Learned estimates of DFT results for known or invented materials (not calculations):

Task: estimate the ML-r2SCAN+rVV10 result for a L12 CuAu3(110)/cubic GaAs(110) stack (remark: this method failed a lab check).
Answer: W_sep 1.6 J/m²

Task: estimate the ML-r2SCAN+rVV10 result for C2/m Ni3Sn4(100) on Pmc21 InGaN2(100) [wurtzite (11-20)] (remark: this method failed a lab check).
Answer: W_sep 2.3 J/m²

Q: What does ML-r2SCAN+rVV10 give for an orthorhombic Ag2SiO3(010)/tetragonal WO3(001) stack (remark: this method failed a lab check)?
A: The W_sep is 0.9 J/m².

Task: estimate the ML-r2SCAN+rVV10 result for a monoclinic Ga2O3(100)/cubic LaSb(100) stack (remark: this method failed a lab check).
Answer: W_sep 0.7 J/m²

Q: What does ML-r2SCAN+rVV10 give for a fluorite CaF2(110)/trigonal CaMg2Bi2(0001) stack (remark: this method failed a lab check)?
A: The W_sep is 0.8 J/m².

Task: estimate the ML-r2SCAN+rVV10 result for a fluorite-type NiSi2(110)/orthorhombic AlO2H(100) stack (remark: this method failed a lab check).
Answer: W_sep 0.4 J/m²

Task: estimate the ML-r2SCAN+rVV10 result for a h-YInO3(11-20)/trigonal SrZn2P2(0001) stack (remark: this method failed a lab check).
Answer: W_sep 1.1 J/m²

Task: estimate the ML-r2SCAN+rVV10 result for a tetragonal LiOH(001)/antifluorite Mg2Si(111) stack (remark: this method failed a lab check).
Answer: W_sep 0.5 J/m²

Task: estimate the ML-r2SCAN+rVV10 result for Pnma BaCl2(100) on Pm-3n Mo3Ga(111) (remark: this method failed a lab check).
Answer: W_sep 1.1 J/m²

Task: estimate the ML-r2SCAN+rVV10 result for a rhombohedral LaCuO2(01-12)/zinc-blende AlSb(110) stack (remark: this method failed a lab check).
Answer: W_sep 0.9 J/m²

Task: estimate the ML-r2SCAN+rVV10 result for a cubic Ir(100)/orthorhombic Sr2Nb2O7(010) stack (remark: this method failed a lab check).
Answer: W_sep 1.1 J/m²

Q: What does ML-r2SCAN+rVV10 give for P-62m Pd2Si(11-21) on F-43m ZnTe(110) (remark: this method failed a lab check)?
A: The W_sep is 0.9 J/m².

Task: estimate the ML-r2SCAN+rVV10 result for a hexagonal V2AlC(0001)/trigonal IrGe4(10-11) stack (remark: this method failed a lab check).
Answer: W_sep 3.8 J/m²

Task: estimate the ML-r2SCAN+rVV10 result for a hexagonal V2AlC(0001)/orthorhombic GeAsSe(001) stack (remark: this method failed a lab check).
Answer: W_sep 2.6 J/m²

Task: estimate the ML-r2SCAN+rVV10 result for a cubic SrTiO3(100)/Ga3MoSe4(100) (P-43m) stack (remark: this method failed a lab check).
Answer: W_sep 0.7 J/m²

Q: What does ML-r2SCAN+rVV10 give for Pm-3n V3Sb(111) on R-3m RbErO2(10-11) (remark: this method failed a lab check)?
A: The W_sep is 1.4 J/m².

Q: What does ML-r2SCAN+rVV10 give for a cubic LiBr(100)/cubic Dy2O3(110) stack (remark: this method failed a lab check)?
A: The W_sep is 0.8 J/m².

Q: What does ML-r2SCAN+rVV10 give for a L12 NbIr3(110)/triclinic HfZrO4(110) [baddeleyite (110)] stack (remark: this method failed a lab check)?
A: The W_sep is 2.6 J/m².

Q: What does ML-r2SCAN+rVV10 give for Fm-3m PbSe(110) on P63/mmc ScAl3C3(10-10) (remark: this method failed a lab check)?
A: The W_sep is 1.1 J/m².

Task: estimate the ML-r2SCAN+rVV10 result for a tetragonal AlGaAs2(112) [zincblende (110)]/pyrochlore Gd2Ti2O7(100) stack (remark: this method failed a lab check).
Answer: W_sep 1.1 J/m²

Task: estimate the ML-r2SCAN+rVV10 result for a cubic TiIr3(110)/orthorhombic CaMnO3(010) stack (remark: this method failed a lab check).
Answer: W_sep 4.0 J/m²

Q: What does ML-r2SCAN+rVV10 give for I4mm Pb2ZrTiO6(110) [perovskite (100)] on Cmcm CaAg(001) (remark: this method failed a lab check)?
A: The W_sep is 1.8 J/m².

Q: What does ML-r2SCAN+rVV10 give for Pm-3m PrHg(100) on P63/mmc Ti2GaC(0001) (remark: this method failed a lab check)?
A: The W_sep is 3.0 J/m².

Task: estimate the ML-r2SCAN+rVV10 result for a tetragonal K2HgO2(001)/rhombohedral RbLaSe2(10-14) stack (remark: this method failed a lab check).
Answer: W_sep 0.4 J/m²

Q: What does ML-r2SCAN+rVV10 give for an orthorhombic NiGe(101)/tetragonal MgF2(110) stack (remark: this method failed a lab check)?
A: The W_sep is 0.5 J/m².

Q: What does ML-r2SCAN+rVV10 give for a rock-salt TmN(100)/cubic TiN(100) stack (remark: this method failed a lab check)?
A: The W_sep is 1.2 J/m².

Q: What does ML-r2SCAN+rVV10 give for a cubic HfN(100)/TiGe(100) (Fm-3m) stack, fit 2 (remark: this method failed a lab check)?
A: The W_sep is 2.1 J/m².

Q: What does ML-r2SCAN+rVV10 give for an orthorhombic Co2Si(001)/cubic GaAs(111)B stack, fit 3 (remark: this method failed a lab check)?
A: The W_sep is 2.5 J/m².

Task: estimate the ML-r2SCAN+rVV10 result for a SiO2(100) (P41212)/chalcopyrite AgGaTe2(103) stack (remark: this method failed a lab check).
Answer: W_sep 1.6 J/m²

Task: estimate the ML-r2SCAN+rVV10 result for I4/mmm OsAl2(001) on F-43m InSb(110) (remark: this method failed a lab check).
Answer: W_sep 1.5 J/m²

Task: estimate the ML-r2SCAN+rVV10 result for a tetragonal NbP(101)/trirutile MgTa2O6(101) stack (remark: this method failed a lab check).
Answer: W_sep 1.4 J/m²

Q: What does ML-r2SCAN+rVV10 give for an antifluorite K2Te(111)/rhombohedral GeSb2Te4(0001) stack (remark: this method failed a lab check)?
A: The W_sep is 0.2 J/m².